Calculated results with some random noise added

When an O-site vacancy in alpha-quartz SiO2 is calculated with approximate HSE06 (remark: at or just beyond a band edge in HSE06), the trap level E_t − E_v (−1/−2) is 7.73 eV. We ran approximate HSE06 on Al on Hf's site next to Lu on Hf's site in monoclinic HfO2 (P21/c) (remark: the host may rearrange around Al_Hf–Lu_Hf(0)) and found that its trap level E_t − E_v (0/−2) is 1.3 eV. We ran approximate HSE06 on F on O's site next to Zr on Sc's site in cubic Sc2O3 (Ia-3) and found that its binding energy of the complex for F_O⁰ + Zr_Sc⁻¹ → (F_O–Zr_Sc)⁻¹ (positive means attraction) is 0.12 eV. We ran approximate HSE06 on a S atom occupying a C lattice site neighboring a Mg atom occupying a Si lattice site in 4H-SiC (#186) and found that its binding energy of the complex for Mg_Si⁻² + S_C⁺² → (Mg_Si–S_C)⁰ (positive means attraction) is 2.72 eV. We ran approximate HSE06 on a zirconium–oxygen divacancy in HfZrO4 (#7) (ordered alloy phase) (remark: v_Zr can rearrange into a lower defect) and found that its binding energy of the complex for V_O⁺² + V_Zr⁻⁴ → (V_O–V_Zr)⁻² (positive means attraction) is 3.01 eV. We ran approximate HSE06 on a Cl atom occupying an O lattice site neighboring a C atom occupying an Al lattice site in alpha-Al2O3 (#167) (remark: C_Al–Cl_O can rearrange into a lower defect) and found that its binding energy of the complex for C_Al⁺¹ + Cl_O⁺¹ → (C_Al–Cl_O)⁺² (positive means attraction) is 1.09 eV. We ran approximate HSE06 on W_i diffusion in monoclinic ZrO2 (q = +6) (remark: r2SCAN's barrier changed by -0.81 eV from the smaller supercell to the larger, so it may not be converged in the cell's size; The r2SCAN search in 96 sites also met a path whose top is at only about 2.0 eV) and found that its migration barrier E_m in the [1 0 1] direction is 1.93 eV. When an O-site vacancy neighboring a Ga antisite on the Zn site in InGaZnO4 (#10) (ordered alloy phase) is calculated with approximate HSE06, the binding energy of the complex for n-type limit, E_F = E_c (positive means attraction) is -0.62 eV.